Approximate values from a learned model for real and hypothetical materials (not calculations)

Sr5Ta6Nb4Bi10O45 (Cmc21), Ta vacancy by ML-DD-RSH-CAM (remark: further charges may be stable) => transition level above valence band (0/-1) 1.6 eV
RuPSe (P2_1/c), interstitial H atom by ML-DD-RSH-CAM (remark: further charges may be stable) => transition level above valence band (0/-1) 0.7 eV
Hf3GeO8 (I-42m), Cr at the Hf position by ML-r²SCAN with HSE06 band edges (remark: further charges may be stable) => transition level above valence band (0/-1) 2.4 eV
CdGaSb3 (Pna2_1), interstitial H atom by ML-HSE06 hybrid DFT (remark: further charges may be stable) => transition level above valence band (0/-1) 0.5 eV
C15H13NO2 (P-1), Si at the N position by ML-r²SCAN with HSE06 band edges (remark: further charges may be stable) => transition level above valence band (0/-1) 2.6 eV
Na5SrNbP4 (Pa-3), C at the P position by ML-HSE06 hybrid DFT (remark: further charges may be stable) => transition level above valence band (0/-1) 1.0 eV
IrP3 (Im-3), interstitial H by ML-r²SCAN with HSE06 band edges (remark: further charges may be stable) => transition level above valence band (0/-1) 0.1 eV
RuRhS2F3 (I-42d), P at the S position by ML-r²SCAN+rVV10 with HSE06 band edges (remark: further charges may be stable) => transition level above valence band (0/-1) 1.1 eV
ZnTa2O6 (P42/mnm), Cl on O's site by ML-r²SCAN with HSE06 band edges (remark: further charges may be stable) => transition level above valence band (0/-1) 4.1 eV
ZnSiAs2 (I-42d), Al on Si's site by ML-r²SCAN with HSE06 band edges (remark: further charges may be stable) => transition level above valence band (0/-1) 0.0 eV
BeAl4P4Se (R3m), Al monovacancy by ML-r²SCAN with HSE06 band edges (remark: further charges may be stable) => transition level above valence band (0/-1) 1.0 eV
ZnSnP14 (Pnma), N at the P position by ML-HSE06 hybrid DFT (remark: further charges may be stable) => transition level above valence band (0/-1) 1.9 eV
Cu2CdGeSe2S2 (C2), Sb on Ge's site by ML-r²SCAN with HSE06 band edges (remark: further charges may be stable) => transition level above valence band (0/-1) 1.1 eV
RbY7Ga10Te18 (C2), N at the Te position by ML-HSE06 hybrid DFT (remark: further charges may be stable) => transition level above valence band (0/-1) 0.1 eV
Fr8Hg4Po7Se (C2/m), In at the Fr position by ML-DD-RSH-CAM (remark: further charges may be stable) => transition level above valence band (0/-1) 1.7 eV
CaInAlS4 (Cmcm), Fe at the Ca position by ML-HSE06 hybrid DFT (remark: further charges may be stable) => transition level above valence band (0/-1) 2.6 eV
Pb7TeO13 (R3m), P at the Te position by ML-HSE06 hybrid DFT (remark: further charges may be stable) => transition level above valence band (0/-1) 0.5 eV
Cs6Zn3Cu6Ge4B2S18 (P2_1/c), Cu monovacancy by ML-HSE06 hybrid DFT (remark: further charges may be stable) => transition level above valence band (0/-1) 0.4 eV
SrBi2O4 (C2/m), native O interstitial by ML-r²SCAN+rVV10 with HSE06 band edges (remark: further charges may be stable) => transition level above valence band (0/-1) 1.9 eV
ordered SrHf0.5Ti0.5O3 (P4mm), Al at the Hf position by ML-r²SCAN with HSE06 band edges (remark: further charges may be stable) => transition level above valence band (0/-1) 0.8 eV
Rb2BeSnTe4 (Fddd), Sr on Rb's site by ML-HSE06 hybrid DFT (remark: further charges may be stable) => transition level above valence band (0/-1) 1.4 eV
(C6H10N2)(ClO4)2 (P-1), Al at the C position by ML-HSE06 hybrid DFT (remark: further charges may be stable) => transition level above valence band (0/-1) 2.9 eV
Be2Ge3O8 (P2_1/c), Be on the Ge site by ML-DD-RSH-CAM (remark: further charges may be stable) => transition level above valence band (0/-1) 2.4 eV
U2PN3 (Cmc21), interstitial N by ML-HSE06 hybrid DFT (remark: further charges may be stable) => transition level above valence band (0/-1) 0.8 eV